Surrogate-model predictions

Calculations on substitutional N on the C site with Pd occupying one Si site as its nearest neighbour in 4H-SiC with ML-predicted HSE06 yield an association energy for N_C(+1) + Pd_Si(0) → N_C–Pd_Si(+1) of 0.51 eV.

With estimated HSE06, we obtain for a nearest-neighbor pair of an extra, interstitial sodium atom and a lithium interstitial in monoclinic HfO2 a binding energy (positive if they attract) (between neutral defects) of 0.74 eV.

Calculations on a complex of vanadium on a lattice site and the Cu interstitial in diamond cubic Si with surrogate HSE06 hybrid DFT yield a binding energy (energy cost of separating the pair) for p-type limit, EF = Ev of 0.03 eV.